Machine-learning estimates, not calculations

ML-r2SCAN+rVV10 run on tetragonal RuO₂(110) on a hexagonal Sc₂O₂S(0001) substrate (remark: this method failed a lab check: work of separation) finished: work of separation = 0.89 J/m²
ML-r2SCAN+rVV10 run on Ba(110)/molybdenum disilicide-structured MoSi₂(101) (remark: this method has passed no lab check, and failed one on pairs that react) finished: work of separation = 2.05 J/m²
ML-r2SCAN+rVV10 run on hexagonal Co(101̄0) on a tetragonal MnIr(110) substrate finished: work of separation = 4.62 J/m²
ML-r2SCAN+rVV10 run on P63/mmc Nb2GaC(0001) on P63/mmc Tl(0001) finished: work of separation = 2.44 J/m²
ML-r2SCAN+rVV10 run on monoclinic As₂Se₃(010) on a cubic CsAu(110) substrate finished: work of separation = 0.52 J/m²
ML-r2SCAN+rVV10 run on cubic NdHg(110) on a cubic Pd(110) substrate finished: work of separation = 4.01 J/m²
ML-r2SCAN+rVV10 run on Os(0001)/B-ended rhenium diboride-structured ReB₂(0001) (remark: this method has passed no lab check, and failed one on pairs that react) finished: work of separation = 4.64 J/m²
ML-r2SCAN+rVV10 run on cubic HfRu(110) on a cubic Li₃Sb(100) substrate (remark: this method failed a lab check: work of separation) finished: work of separation = 1.87 J/m²